Within ML-DFT-r2SCAN, Mg4Te3S (#31) is found to have an ion-clamped dielectric constant (r²SCAN) of 4.75.
Within ML-r²SCAN and r²SCAN+rVV10, CuAlF4 (I-4) is found to have a static k value of 5.06.
Within ML-r²SCAN+U and HSE06, Ba3MnNb2O9 (#6) is found to have a clamped-ion dielectric permittivity ε(∞) of 4.47.
the gallium(010)/B-type pentoxide-structured niobium pentoxide (100) interface was studied in ML-r²SCAN+rVV10 (remark: this method failed a lab check), where its work of separation equals 0.80 J/m^2.
Within ML-DFT-r2SCAN, MgTi on amorphous Al2O3 (remark: a learned potential made the glass) is found to have an unrelaxed W_sep of 1.92 J/m^2.
Ca3NbGa12Si4Mo4 (#187) was studied in ML-DFT-r2SCAN, where its predicted Eg equals 0.00 eV.
Within ML-DFT-r2SCAN, Ca3Ga4Ge6 (C2/m) is found to have an incompressibility of 59 GPa.
Within ML-r²SCAN+rVV10 with HSE06 band edges, F on S's site in SnS2 (P-3m1) (remark: further charges may be stable) is found to have a (+/0) thermodynamic transition level above the valence band edge of 2.03 eV.
Na3Fe(SeO4)3 (#148) was studied in ML-r²SCAN+U, where its formation enthalpy equals -1.34 eV per atom.
ErRu2GeC (#63) was studied in ML-DFT-r2SCAN (remark: 4f levels left out), where its predicted Eg equals 0.00 eV.
Within ML-DFT-r2SCAN, TiBe2WC2 (Amm2) is found to have a shear elastic modulus of 190 GPa.
Within ML-DFT-r2SCAN, the (110) face of ScNiPtGa (#216) is found to have a WF of 3.95 eV.
Within ML-r²SCAN+rVV10, the (010) face of Sr2Pb4SeS2I6 (#12) is found to have a surface energy per unit area of 0.31 J/m^2.
a-GeAsTeSe (atomic ratio Ge:As:Te:Se = 8:6:74:12) was studied in an ML model of a learned potential, where its mass per unit volume equals 5.40 g/cm³.
Within ML-r²SCAN+rVV10, amorphous Ti47Ta33La20 oxide (remark: a learned potential made the glass) is found to have an elastic modulus of 100 GPa.
The point defect V_Pd (q = 0) in Ca2PdN (#63) (in the palladium-rich limit) was studied in ML-DFT-r2SCAN, where its formation enthalpy equals 0.76 eV.
Within ML-DFT-r2SCAN, amorphous Te30As14Se49S7 (remark: a learned potential made the glass) is found to have a static dielectric constant of 18.1.
Within ML-DFT-r2SCAN, a neutral O vacancy in CdGe4O9 (P321) (O-rich) is found to have a formation enthalpy of 3.35 eV.
the platinum(111)/CrB-structured niobium monoboride (010) interface was studied in ML-r²SCAN+rVV10 (remark: this method failed a lab check), where its work of separation equals 5.31 J/m^2.
C18H24I2 (#2) was studied in ML-r²SCAN+rVV10, where its effective mass (holes) equals 4.8 m0.
Within ML-DFT-r2SCAN, the (112) face of Ni4N (#87) is found to have a WF of 5.13 eV.
Ba3PdIn2 (#15) was studied in ML-DFT-r2SCAN, where its shear elastic modulus equals 9.3 GPa.
Co2ZrWO8 (Cmmm) was studied in ML-r²SCAN+U and HSE06, where its static k value equals 41.9.
Within ML-r²SCAN+rVV10, bismuth trifluoride (100) with a ditantalum nitride (11-2-1) overlayer (remark: this method failed a lab check) is found to have a work of separation of 2.38 J/m^2.